Estimates, from a fitted model

Columns: ML-estimated Debye temperature Θ_D [K]; ML-estimated formation enthalpy [eV per atom]; ML-estimated bulk modulus [GPa]; ML-estimated total thermal conductivity [W/(cm K)]; ML-estimated average atomic volume [Å³ per atom]
Sb₂Rh₃O₂, 297 -0.87 151 0.073 14.95
VCrHfN₃, 550 -1.21 245 0.059 9.94
Zr2Ni0.56Fe0.44 (I4/mcm), 231 -0.30 103 0.071 18.76
CrCuSr₃O₆ (R3̄c), 416 -2.54 117 0.0163 13.32
SmSiNi, 290 -0.80 107 0.081 18.78
Eu2Hf2O7, 437 -3.71 180 0.0276 13.28
NiDy₂CaO₅ (Immm), 399 -3.14 146 0.0271 12.51
ZnGe₂W₂, 368 -0.03 176 0.098 15.28
La₀.₉S₀.₁MgGa, 292 -0.58 56 0.0166 25.0
Mo₃V₂, 422 -0.11 229 1.03 14.79
LaFeAsO₀.₉₆Cl₀.₀₄, 315 -1.98 86 0.0339 17.85
SiNi2P, 405 -0.55 165 0.221 12.10
Ca₂V₆Ge₉, 402 -0.39 106 0.0351 16.72
CoHfC₂, 552 -0.48 237 0.192 10.50
Mo₄B₂Te₈, 212 -0.29 51 0.0260 23.2
SrAg₀.₃₅₃₄Cu₁.₅₀₆₆P₂, 302 -0.64 73 0.117 17.88
Tm₆Zr₆C (Fd3̄m), 230 -0.24 71 0.059 25.0
OsO₃, 381 -0.96 188 0.70 12.65
LiSn2Si2, 300 -0.07 53 0.214 22.9
Ti₀.₁Nb₀.₉, 262 -0.04 164 0.227 18.02
Mg0.3Si0.7As4, 281 -0.13 47.4 0.0173 22.9
SnTaSe₂, 193 -0.74 67 0.121 23.1
V₀.₈Ta₀.₂, 308 -0.08 178 0.151 14.66
YGe₂Ir₂, 266 -0.80 164 0.174 17.27
PdZnSr₃O₆, 406 -2.27 127 0.0157 13.52
Yb0.8836Nd0.0564Fe4Sb12.07, 288 -0.20 89 0.0148 22.2
CuCo₂Te₃.₇₁O₀.₂₉, 208 -0.28 79 0.055 20.5
MnCuF4 (Cmmm), 370 -2.41 79 0.0342 12.22
Re0.15Mo0.85, 432 -0.02 280 0.493 15.44
Hf2YSe, 233 -0.98 95 0.116 22.3
TiZnPt2Sb2, 253 -0.71 124 0.0304 19.71
Ir₂SnZr, 267 -0.73 207 0.125 16.83